Surrogate-model predictions for materials that may not exist (not simulated directly):

ML-r2SCAN meta-GGA gives HoPdGe3 (holmium palladium germanide) (space group Cmmm) a ρ(300 K) of 38 μΩ-cm.
ML-r2SCAN+rVV10 with HSE06 band edges gives a TiN (100) contact on AlInN2 (010) [wurtzite (10-10)] (remark: this method failed a lab check) an n-type barrier height of 0.5 eV.